Estimated by a model fitted to DFT

ML-r2SCAN+rVV10 run on Pt(001) on Ta2Si(112) (CuAl2 structure) (remark: this method has passed no lab check, and failed one on pairs that react) finished: work of separation W_sep = 5.11 J/m²
ML-r2SCAN+rVV10 run on rutile RuO₂(101) deposited on tetragonal Nb₅Se₄(110) finished: work of separation W_sep = 2.16 J/m²
ML-r2SCAN+rVV10 run on cubic SrMg(111) deposited on orthorhombic Ru₅Si₃(010) finished: work of separation W_sep = 2.75 J/m²
ML-r2SCAN+rVV10 run on Na(110) on VB(111) (CrB structure) (remark: this method has passed no lab check, and failed one on pairs that react) finished: work of separation W_sep = 1.34 J/m²
ML-r2SCAN+rVV10 run on rutile RuO₂(110) deposited on tetragonal K₂PdCl₄(001) (remark: this method failed a lab check: work of separation) finished: work of separation W_sep = 0.32 J/m²
ML-r2SCAN+rVV10 run on fluorite-type PtIn₂(110) deposited on TiSi₂(010) (Cmcm) finished: work of separation W_sep = 2.48 J/m²
ML-r2SCAN+rVV10 run on cubic GaP(110) deposited on rhombohedral AgInO₂(011̄2) finished: work of separation W_sep = 1 J/m²
ML-r2SCAN+rVV10 run on P63/mmc AuSn(10-10) on Fm-3m Li2O(111) (remark: this method failed a lab check: work of separation) finished: work of separation W_sep = 0.52 J/m²
ML-r2SCAN+rVV10 run on orthorhombic SrBi₂Ta₂O₉(100) deposited on ilmenite-type CaSnO₃(101̄4) finished: work of separation W_sep = 1.62 J/m²
ML-r2SCAN+rVV10 run on delafossite PtCoO₂(011̄2) deposited on rhombohedral SrCN₂(112̄0) (remark: this method failed a lab check: work of separation) finished: work of separation W_sep = 1.53 J/m²
ML-r2SCAN+rVV10 run on I4/mmm Tb2O2Te(102) on P-3m1 CaZn2P2(10-11) finished: work of separation W_sep = 0.91 J/m²
ML-r2SCAN+rVV10 run on P42/mnm RuO2(101) on P63/mmc CaIn2P2(0001) (remark: this method failed a lab check: work of separation) finished: work of separation W_sep = 1.8 J/m²
ML-r2SCAN+rVV10 run on R-3m Sb(0001) on I-42d CuPN2(100) (remark: this method failed a lab check: work of separation) finished: work of separation W_sep = 1.33 J/m²
ML-r2SCAN+rVV10 run on Pt(111) on NaCl(110) (rock salt structure) (remark: this method failed a lab check: a work of adhesion's change between two substrates) finished: work of separation W_sep = 0.67 J/m²
ML-r2SCAN+rVV10 run on hexagonal Zn(0001) deposited on tetragonal W₂B(001) finished: work of separation W_sep = 3.49 J/m²
ML-r2SCAN+rVV10 run on hexagonal Ti₃Se₄(101̄0) deposited on cubic Ti₂C(110) finished: work of separation W_sep = 2.41 J/m²